Compound; Symmetry; Method; Result
O3 Ti1 V1; Ibam, #72; ML-r2SCAN, quasi-harmonic to first order; αV/3 at 300 K (r2SCAN) 4.5 ×10⁻⁶ K⁻¹
C3 Lu2 Y2; I-4, #82; ML-r2SCAN, quasi-harmonic to first order; αV/3 at 300 K (r2SCAN) 7.9 ×10⁻⁶ K⁻¹
Co2 Rb1 Sb2; I4/mmm, #139; ML-r2SCAN meta-GGA; αV/3 at 300 K 19.1 ×10⁻⁶ K⁻¹
Be6 Cu2 Pd1; I41/amd, #141; ML-r2SCAN, quasi-harmonic to first order; αV/3 at 300 K (r2SCAN) 11.5 ×10⁻⁶ K⁻¹
Ba6Sr4Zn5Ag3Au2; P4/mmm; ML-r2SCAN meta-GGA; αV/3 at 300 K 20.2 ×10⁻⁶ K⁻¹
Ge4 Rh6 Tb1; R-3m, #166; ML-r2SCAN, quasi-harmonic to first order; αV/3 at 300 K (r2SCAN) 9.6 ×10⁻⁶ K⁻¹
TiC; P-6m2; ML-r2SCAN meta-GGA; αV/3 at 300 K 6.0 ×10⁻⁶ K⁻¹
MgSiO3; Cmc21; ML-r2SCAN meta-GGA; αV/3 at 300 K 8.2 ×10⁻⁶ K⁻¹
Zr4Ni4Si7; I4/mmm; ML-r2SCAN, quasi-harmonic to first order; αV/3 at 300 K (r2SCAN) 8.6 ×10⁻⁶ K⁻¹
B3 Ga7 In1 Si3; Cmmm, #65; ML-r2SCAN+rVV10, quasi-harmonic to first order; αV/3 at 300 K (r2SCAN) 11.9 ×10⁻⁶ K⁻¹
Al1 Na1 Si1; F-43m, #216; ML-r2SCAN, quasi-harmonic to first order; αV/3 at 300 K (r2SCAN) 15.6 ×10⁻⁶ K⁻¹
B4 Ca2 Pt4 Ru1; Fmmm, #69; ML-r2SCAN, quasi-harmonic to first order; αV/3 at 300 K (r2SCAN) 8.0 ×10⁻⁶ K⁻¹
Ir8 Sc3 Sm15 Y8 Zn6; I4/mcm, #140; ML-r2SCAN, quasi-harmonic to first order; αV/3 at 300 K (r2SCAN) 11.0 ×10⁻⁶ K⁻¹
As1 Ge1 Hf2; P4/mmm, #123; ML-r2SCAN meta-GGA; αV/3 at 300 K 9.0 ×10⁻⁶ K⁻¹
Ba2Se3; I41md; ML-r2SCAN+rVV10; αV/3 at 300 K 19.8 ×10⁻⁶ K⁻¹
Mo1 N4 Sc2; Imma, #74; ML-r2SCAN, quasi-harmonic to first order; αV/3 at 300 K (r2SCAN) 6.8 ×10⁻⁶ K⁻¹